Task: estimate the ML model of a dielectric-dependent hybrid + spin-orbit coupling result for the KTa₀.₂₅Nb₀.₇₅O₃–SrSn₀.₂₅Ti₀.₇₅O₃ heterointerface grown on PbHfO₃(001) (remark: this method failed a lab check).
Answer: CBO (SrSn₀.₂₅Ti₀.₇₅O₃ − KTa₀.₂₅Nb₀.₇₅O₃) 0.51 eV

Task: estimate the ML model of a dielectric-dependent hybrid + spin-orbit coupling result for the yttrium scandate–SrZr₀.₅Sn₀.₅O₃ heterointerface grown on SrTiO₃(001) (remark: this method failed a lab check).
Answer: CBO (SrZr₀.₅Sn₀.₅O₃ − YScO₃) -0.53 eV

Task: estimate the ML model of a dielectric-dependent hybrid + spin-orbit coupling result for the potassium niobate–SrZr₀.₅Hf₀.₅O₃ heterointerface grown on K₀.₅Ag₀.₅Ta₀.₇₅Sb₀.₂₅O₃(001) (remark: this method failed a lab check).
Answer: CBO (SrZr₀.₅Hf₀.₅O₃ − KNbO₃) 2.81 eV

Q: What does an ML model of a dielectric-dependent hybrid + spin-orbit coupling give for the La₀.₅Bi₀.₅Al₀.₇₅Sc₀.₂₅O₃–lanthanum gallate heterointerface grown on Ba₀.₅Ca₀.₅Hf₀.₅Ti₀.₅O₃(001) (remark: this method failed a lab check)?
A: The CBO (LaGaO₃ − La₀.₅Bi₀.₅Al₀.₇₅Sc₀.₂₅O₃) is 1.04 eV.

Q: What does an ML model of a dielectric-dependent hybrid + spin-orbit coupling give for β-Al0.75In0.5Ga0.75O3/β-AlIn0.5Ga0.5O3 on β-AlGaO3(001) (remark: this method failed a lab check)?
A: The CBO (β-AlIn₀.₅Ga₀.₅O₃ − β-Al₀.₇₅In₀.₅Ga₀.₇₅O₃) is 0.09 eV.

Task: estimate the ML model of a dielectric-dependent hybrid + spin-orbit coupling result for Na0.5Ag0.5Ta0.5Nb0.5O3/LaAlO3 on PbSnO3(001) (remark: this method failed a lab check).
Answer: CBO (LaAlO₃ − Na₀.₅Ag₀.₅Ta₀.₅Nb₀.₅O₃) 1.72 eV

Task: estimate the ML model of a dielectric-dependent hybrid + spin-orbit coupling result for the Ba₀.₅Sr₀.₅Hf₀.₂₅Sn₀.₇₅O₃–SrZr₀.₇₅Hf₀.₂₅O₃ heterointerface grown on Ca₀.₅Pb₀.₅Zr₀.₅Sn₀.₅O₃(001) (remark: this method failed a lab check).
Answer: CBO (SrZr₀.₇₅Hf₀.₂₅O₃ − Ba₀.₅Sr₀.₅Hf₀.₂₅Sn₀.₇₅O₃) 1.04 eV

Q: What does an ML model of a dielectric-dependent hybrid + spin-orbit coupling give for the β-AlIn₀.₂₅Ga₀.₇₅O₃–β-In₀.₅Ga₁.₅O₃ heterointerface grown on β-Ga₂O₃(−201) (remark: this method failed a lab check)?
A: The CBO (β-In₀.₅Ga₁.₅O₃ − β-AlIn₀.₂₅Ga₀.₇₅O₃) is -0.79 eV.

Task: estimate the ML model of a dielectric-dependent hybrid + spin-orbit coupling result for the calcium zirconate–Ba₀.₅Sr₀.₅TiO₃ heterointerface grown on LaScO₃(001) (remark: this method failed a lab check).
Answer: CBO (Ba₀.₅Sr₀.₅TiO₃ − CaZrO₃) -2.09 eV

Q: What does an ML model of a dielectric-dependent hybrid + spin-orbit coupling give for the strontium hafnate–Ba₀.₅Pb₀.₅Hf₀.₇₅Ti₀.₂₅O₃ heterointerface grown on CaTiO₃(001) (remark: this method failed a lab check)?
A: The CBO (Ba₀.₅Pb₀.₅Hf₀.₇₅Ti₀.₂₅O₃ − SrHfO₃) is -1.70 eV.

Q: What does an ML model of a dielectric-dependent hybrid + spin-orbit coupling give for the β-AlIn₀.₂₅Ga₀.₇₅O₃–β-Al₁.₂₅In₀.₂₅Ga₀.₅O₃ heterointerface grown on β-Ga₂O₃(−201) (remark: this method failed a lab check)?
A: The CBO (β-Al₁.₂₅In₀.₂₅Ga₀.₅O₃ − β-AlIn₀.₂₅Ga₀.₇₅O₃) is 0.14 eV.

Task: estimate the ML model of a dielectric-dependent hybrid + spin-orbit coupling result for β-In0.25Ga1.75O3/β-Al1.25In0.25Ga0.5O3 on β-Al0.75Ga1.25O3(010) (remark: this method failed a lab check).
Answer: CBO (β-Al₁.₂₅In₀.₂₅Ga₀.₅O₃ − β-In₀.₂₅Ga₁.₇₅O₃) 1.03 eV

Task: estimate the ML model of a dielectric-dependent hybrid + spin-orbit coupling result for the SrHf₀.₅Ti₀.₅O₃–calcium stannate heterointerface grown on SrHf₀.₂₅Ti₀.₇₅O₃(001) (remark: this method failed a lab check).
Answer: CBO (CaSnO₃ − SrHf₀.₅Ti₀.₅O₃) -0.39 eV

Task: estimate the ML model of a dielectric-dependent hybrid + spin-orbit coupling result for the β-Al₀.₅Ga₁.₅O₃–β-Al₀.₇₅In₀.₂₅GaO₃ heterointerface grown on β-Al₁.₂₅In₀.₅Ga₀.₂₅O₃(010) (remark: this method failed a lab check).
Answer: CBO (β-Al₀.₇₅In₀.₂₅GaO₃ − β-Al₀.₅Ga₁.₅O₃) 0.05 eV

Q: What does an ML model of a dielectric-dependent hybrid + spin-orbit coupling give for the strontium stannate–YLuO₃ heterointerface grown on KTa₀.₅Nb₀.₅O₃(001) (remark: this method failed a lab check)?
A: The CBO (YLuO₃ − SrSnO₃) is 3.12 eV.

Task: estimate the ML model of a dielectric-dependent hybrid + spin-orbit coupling result for the potassium niobate–calcium titanate heterointerface grown on Sr₀.₅Pb₀.₅HfO₃(001) (remark: this method failed a lab check).
Answer: CBO (CaTiO₃ − KNbO₃) 0.63 eV

Task: estimate the ML model of a dielectric-dependent hybrid + spin-orbit coupling result for the strontium stannate–KTa₀.₂₅Sb₀.₇₅O₃ heterointerface grown on SrTiO₃(001) (remark: this method failed a lab check).
Answer: CBO (KTa₀.₂₅Sb₀.₇₅O₃ − SrSnO₃) -1.25 eV

Task: estimate the ML model of a dielectric-dependent hybrid + spin-orbit coupling result for the SrZr₀.₇₅Sn₀.₂₅O₃–barium zirconate heterointerface grown on BaSnO₃(001) (remark: this method failed a lab check).
Answer: CBO (BaZrO₃ − SrZr₀.₇₅Sn₀.₂₅O₃) -0.79 eV

Task: estimate the ML model of a dielectric-dependent hybrid + spin-orbit coupling result for PbTiO3/AgNbO3 on PbTiO3(001) (remark: this method failed a lab check).
Answer: CBO (AgNbO₃ − PbTiO₃) -0.47 eV

Task: estimate the ML model of a dielectric-dependent hybrid + spin-orbit coupling result for the Ba₀.₅Sr₀.₅Ge₀.₅Hf₀.₅O₃–Ca₀.₅Pb₀.₅TiO₃ heterointerface grown on BaTi₀.₂₅Ge₀.₇₅O₃(001) (remark: this method failed a lab check).
Answer: CBO (Ca₀.₅Pb₀.₅TiO₃ − Ba₀.₅Sr₀.₅Ge₀.₅Hf₀.₅O₃) -2.73 eV

Task: estimate the ML model of a dielectric-dependent hybrid + spin-orbit coupling result for the β-Al₀.₅In₀.₅GaO₃–β-Al₁.₂₅Ga₀.₇₅O₃ heterointerface grown on β-Al₀.₇₅Ga₁.₂₅O₃(−201) (remark: this method failed a lab check).
Answer: CBO (β-Al₁.₂₅Ga₀.₇₅O₃ − β-Al₀.₅In₀.₅GaO₃) 1.07 eV

Q: What does an ML model of a dielectric-dependent hybrid + spin-orbit coupling give for the La₀.₅Bi₀.₅ScO₃–yttrium indium oxide heterointerface grown on K₀.₅Ag₀.₅TaO₃(001) (remark: this method failed a lab check)?
A: The CBO (YInO₃ − La₀.₅Bi₀.₅ScO₃) is 0.38 eV.

Task: estimate the ML model of a dielectric-dependent hybrid + spin-orbit coupling result for KTaO3/SrHfO3 on BaTiO3(001) (remark: this method failed a lab check).
Answer: CBO (SrHfO₃ − KTaO₃) 2.39 eV

Task: estimate the ML model of a dielectric-dependent hybrid + spin-orbit coupling result for β-AlGaO3/β-AlIn0.5Ga0.5O3 on β-Al0.75Ga1.25O3(−201) (remark: this method failed a lab check).
Answer: CBO (β-AlIn₀.₅Ga₀.₅O₃ − β-AlGaO₃) -0.67 eV